Crystal  Theory  ΔΦ (film relative to the substrate) [eV]
TmZn$_2$(100) (Fd$\bar{3}$m) covered by tetragonal W$_2$B(101)  ML-r2SCAN+rVV10  0.7